## CaO6SbW in C2/c
ML-HSE06 results
electronic permittivity: 3.96

## PdSb2Zr6 in P-62m
ML-r2SCAN results
formation energy: -0.69 eV/atom

## O6Sn2Zr in P42/mnm
ML-HSE06 results
predicted band gap: 3.96 eV

## HfSe2 monolayer on a Pt(100) electrode
ML-r²SCAN+rVV10 results
unrelaxed work of separation: 1.46 J/m²